# ML estimates for real and hypothetical materials

[ML-r2SCAN+rVV10 and r2SCAN] orthorhombic Zn2MgTe3 in #36: hole polaron mass = 0.68 m_e
[ML-r2SCAN] tetragonal CdGe2BiTe3Br3 in #82: hole polaron mass = 1.27 m_e
[ML-r2SCAN+rVV10 and r2SCAN] monoclinic BaYAgSe2Te in #8: hole polaron mass = 0.59 m_e
[ML-r2SCAN+rVV10 and r2SCAN] tetragonal AlVSe4 in #112: hole polaron mass = 1.24 m_e
[ML-r2SCAN] trigonal ordered MgSe0.2S0.8 in #156: hole polaron mass = 3.43 m_e
[ML-r2SCAN+rVV10 and r2SCAN] tetragonal ZnAl2Te4 in #82: hole polaron mass = 0.63 m_e
[ML-r2SCAN+rVV10 and r2SCAN] orthorhombic ZnYAgSe2S in #63: hole polaron mass = 0.82 m_e
[ML-r2SCAN+rVV10 and r2SCAN] orthorhombic Ca2ZrSe4 in #55: hole polaron mass = 0.84 m_e
[ML-r2SCAN+rVV10 and r2SCAN] Hg2MgS3 in Cmc21: hole polaron mass = 1.29 m_e
[ML-r2SCAN] monoclinic Ga3AsSe3 in #5: hole polaron mass = 0.66 m_e
[ML-r2SCAN] monoclinic ordered ZnGeAs1.5P0.5 in #5: hole polaron mass = 0.198 m_e
[ML-r2SCAN+rVV10 and r2SCAN] orthorhombic Ba3In2P4 in #62: hole polaron mass = 0.69 m_e